crystal, space group, system, method, remark, result
monolayer MoTe2 on Sb(0001), -, -, ML-r²SCAN+rVV10 with HSE06 band edges, this method failed a lab check, n-SBH 0.35 eV
ITiHg, "Pnma, No. 62", -, "ML-PBEsol, from the Fermi surface", -, mean plasma energy ħω_p 1.96 eV
Zr-Cu-Ag compound ZrCuAg, "P-6m2, No. 187", (11-20) surface, ML-r2SCAN, -, vacuum work function 4.33 eV
amorphous Si80Ni11Al9 oxynitride with 11% N, -, -, ML-r²SCAN+rVV10, a learned potential made the glass, density 2.55 g cm⁻³
AuSn5Ge (gold tin germanide), "R3m, No. 160", -, ML-r2SCAN, -, predicted band-gap energy 0.00 eV
Fm-3m MnS(100) on P3221 SiO2(01-11), -, -, ML-r²SCAN+rVV10, this method failed a lab check, ideal work of separation (W_sep) 1.14 J/m^2
FeVI6, R-3, -, ML-r2SCAN, -, K0 12.8 GPa
Y5Zr6Sb2Te7, "P-1, No. 2", -, ML-HSE06, -, predicted band-gap energy 0.00 eV
In0.9375Ga0.0625As/Zn0.3125Mg0.6875Se0.3125Te0.6875 on In0.875Al0.125As(001), -, -, ML-HSE06 with spin–orbit coupling, this method failed a lab check, Ec(Zn0.3125Mg0.6875Se0.3125Te0.6875) - Ec(In0.9375Ga0.0625As) 1.43 eV
Sc7GeRhAu7S17, "P-1, No. 2", -, ML-r2SCAN, -, r2SCAN electronic dielectric constant 8.8
V-Sn-Zn compound VSn2Zn, "P4/mmm, No. 123", -, ML-r2SCAN, -, formation energy per atom 0.06 eV atom⁻¹
TiMn3Br4O4, "Fmm2, No. 42", -, ML-r²SCAN+U+rVV10, -, hole mass 2.07 mₑ
V-Hf compound VHf3, "P6_3/mmc, No. 194", -, ML-r2SCAN, -, K0 107 GPa
amorphous Si24.4La16.3Al2.1O18.9N38.3, -, -, ML-r²SCAN+rVV10, a learned potential made the glass, formation energy -2.02 eV atom⁻¹
Si0.8125Ge0.1875/ZnS0.625Se0.375 on Si0.875Ge0.125(001), -, -, ML-HSE06 with spin–orbit coupling, this method failed a lab check, Ec(ZnS0.625Se0.375) - Ec(Si0.8125Ge0.1875) 0.29 eV
Tb6IrI10 (terbium iridium iodide), "P-1, No. 2", -, ML-r²SCAN+rVV10, -, hole mass 1.98 mₑ
"interface of β-AlGaO3 with β-(AlxIn1−x)2O3 (x = 0.75), coherently strained to (010)-oriented β-Ga2O3", -, -, an ML model of a dielectric-dependent hybrid with spin–orbit coupling, this method failed a lab check, Ec(β-Al1.5In0.5O3) - Ec(β-AlGaO3) -0.29 eV
ZrPt5Al, P4mm, -, ML-r2SCAN, -, Drude plasma energy ħΩ_p 4.18 eV
Li(110)/Rb2HgO2(001) Schottky contact, -, -, ML-r²SCAN+rVV10 with HSE06 band edges, this method failed a lab check, n-SBH 1.91 eV
"interface of AlxGa1−xP (x = 0.8125) with AlAs1−xPx (x = 0.125), coherently strained to (001)-oriented InP", -, -, ML-HSE06 with spin–orbit coupling, this method failed a lab check, Ev(Al0.8125Ga0.1875P) - Ev(AlAs0.875P0.125) -0.09 eV
LaGdI4Cl2, Cmcm, (001) surface, ML-r²SCAN+rVV10, -, ionization potential 6.89 eV
"interface of In0.25Ga0.75As0.3125Sb0.6875 with ZnSe1−xTex (x = 0.1875), coherently strained to (110)-oriented InP", -, -, ML-HSE06 with spin–orbit coupling, this method failed a lab check, Ec(ZnSe0.8125Te0.1875) - Ec(In0.25Ga0.75As0.3125Sb0.6875) -0.03 eV
crystalline LuPb deposited on a-HfO2, -, -, ML-r2SCAN, a learned potential made the glass; this method failed a lab check, metal gate effective work function 3.37 eV
Mn deposited on a-HfSiO4, -, -, ML-r2SCAN, a learned potential made the glass; this method failed a lab check, metal gate effective work function 4.35 eV
Y5AgGa2, I4/mcm, -, ML-r2SCAN, -, predicted band-gap energy 0.00 eV
Tl2BiInCl6 (thallium bismuth indium chloride), "R3, No. 146", -, ML-r²SCAN+rVV10, -, predicted band-gap energy 2.42 eV
MgPdSb (magnesium palladium antimonide), "F-43m, No. 216", (100) surface, ML-r2SCAN, -, vacuum work function 4.30 eV
amorphous Fe51B19Ni15Nb15, -, -, ML-r2SCAN, a learned potential made the glass, formation energy -0.01 eV atom⁻¹
Na3AgO2 (sodium silver oxide), "Ibam, No. 72", barium at the silver position, ML-r²SCAN with HSE06 band edges, further charges may be stable, (1+/0) CTL above the VBM 2.07 eV
Sr(PF6)2 (strontium hexafluorophosphate), "Pm-3m, No. 221", -, ML-r2SCAN, -, hole mass 8.1 mₑ
a-Cu0.9Si0.1O1.1 in contact with Si, -, -, ML-r²SCAN with hybrid band edges, a learned potential made the glass; this method failed a lab check, conduction-band offset ΔEc (barrier for electrons) 0.47 eV
Nb6NiMg, Pm-3, (211) surface, ML-r2SCAN, -, surface energy per unit area 2.13 J/m^2